Neural-network predictions for materials that may not exist (not simulated directly)

Compound  Space group  Case  Functional  Remark  Ionization energy [eV]
CuMn(NO₄)₂ (011)  P2₁/m, No. 11  from the bulk band edges  ML-HSE06  -  8.91
PrGdTa₁₀O₂₈ (001)  P2₁, No. 4  from the bulk band edges  ML-HSE06  4f levels left out  8.64
Cs₄OF₂ (201)  Pmma, No. 51  from the bulk band edges  ML-r2SCAN  -  1.87
Th₄H₁₄MnN₈O₆ (121)  P-1, No. 2  from the bulk band edges  ML-r2SCAN+rVV10  -  4.51
NiSb2F12  P-1  (001) surface, from the bulk band edges  ML-r2SCAN+U+rVV10  -  10.88
Zn₅OS₄ (112)  I-4m2, No. 119  from the bulk band edges  ML-HSE06  -  6.77
ordered Hg₀.₇₅Zn₀.₂₅S (21-30)  P3₁21, No. 152  from the bulk band edges  ML-HSE06  -  6.44
AuInS2  R-3m  (10-14) surface, from the bulk band edges  ML-HSE06  -  6.18